Rough figures, taken from calculations and perturbed at random.

The shift of the band offsets (GaAs less Ge) obtained with approximate r2SCAN for GaAs on Ge(001) with S incorporated on Ge sites at the interface (sheet concentration of 0.78×10¹⁴ atoms/cm²) is about 0.2 eV.
Approximate r2SCAN (VASP, unrelaxed) predicts the shift of the electron barrier for the Sb-on-Si defect in atomic layer 3 (site 3, next to 4 Si atoms) of the Si/amorphous Ni<sub>0.50</sub>Si<sub>0.50</sub> junction, sample 4 to be about -0.76 eV.
Estimated free energy of segregation to grain boundaries for bromine in tantalum at 650 K (approximate r2SCAN): about -1.67 eV.
The value we adopt for the approximate HSE06 binding energy (positive if they attract) (Fermi level at the conduction band's bottom) of Li on Zn's site next to a vacancy of O in InGaZnO4 (P2/m, an ordered alloy) is 0.26 eV.
The entry for interstitial vanadium diffusion in indium gallium zinc oxide (InGaZnO<sub>4</sub>) (P2/m, #10, ordered crystalline, q=+2, unpaired electrons: 3) (remark: In r2SCAN a form with the displaced host atom further from the guest, or the host further rearranged, lies up to 0.3 eV below the lowest compact form; At the lowest form or the saddle a carrier is only weakly bound, and spreads over much of the supercell) records the approximate r2SCAN migration barrier (along [0 1 0]) as 1.2 eV.
The approximate r2SCAN+rVV10 functional places the work of separation for NdSe(100) on AgAlSe<sub>2</sub>(101) (remark: this method failed a lab check: work of separation) at about 1.40 J/m².
Approximate r2SCAN predicts the migration barrier (within the (0 0 1) plane) for vacancy-assisted diffusion of substitutional chlorine on oxygen sites in tin(II) oxide (SnO) (P4/nmm, #129, tetragonal, q=+1) to be 1.3 eV.
Note on an YGa<sub>2</sub> contact on InAlAs<sub>2</sub>(001) (remark: this method failed its lab check): electron barrier with approximate r2SCAN with HSE06 band edges is -0.1 eV.
